Estimates for ideal, clean interfaces

formula; method; remark; work of separation [J/m²]
Ti2C(111) [Fd-3m] grown on Ac(111) [Fm-3m]; ML-estimated r²SCAN+rVV10; -; 2.62
MnPt(110) [P4/mmm] grown on CoSn2(110) [I4/mcm]; ML-estimated r²SCAN+rVV10; -; 2.59
TaAs(103) [I41md] grown on Ti(10-11) [P63/mmc]; ML-estimated r²SCAN+rVV10; -; 3.98
V3Sb(110) [Pm-3n] grown on AlF3(11-20) [R-3c]; ML-estimated r²SCAN+rVV10; this method failed a lab check: work of separation; 1.19
LaCd(100) [Pm-3m] grown on Re(10-10) [P63/mmc]; ML-estimated r²SCAN+rVV10; -; 3.2
P63/mmc Ti2GaC(0001) on P-3m1 MgBe2N2(0001); ML-estimated r²SCAN+rVV10; this method failed a lab check: work of separation; 3.37
Rh(001) on Ga2O3(010) (β-gallia structure); ML-estimated r²SCAN+rVV10; this method failed a lab check: a work of adhesion's change between two substrates; 2.23
P42/n Zr3Si(100) on R-3c LaAlO3(01-12); ML-estimated r²SCAN+rVV10; this method failed a lab check: work of separation; 1.98
Os(0001) [P63/mmc] grown on ZrW2(111) [Fd-3m]; ML-estimated r²SCAN+rVV10; -; 6.32
Mo3Ga(100) [Pm-3n] grown on In(001) [I4/mmm]; ML-estimated r²SCAN+rVV10; -; 2.81
Ti2Se(010) [Pnnm] grown on InN(10-10) [P63mc]; ML-estimated r²SCAN+rVV10; this method failed a lab check: work of separation; 2.93
Co(100) [Fm-3m] grown on MoTe2(0001) [P63/mmc]; ML-estimated r²SCAN+rVV10; this method failed a lab check: work of separation; 1.22
P6/mmm VB2(10-12) on Pm-3m SmRh(100); ML-estimated r²SCAN+rVV10; -; 4.35
Ni3C(11-23) [R-3c] grown on CdP2(100) [Pna21]; ML-estimated r²SCAN+rVV10; this method failed a lab check: work of separation; 1.92
Nb(111) [Im-3m] grown on PtCoO2(0001) [R-3m]; ML-estimated r²SCAN+rVV10; -; 6.05
P-62m Pd2Ge(10-10) on P4132 Mo3Al2C(100); ML-estimated r²SCAN+rVV10; -; 3.98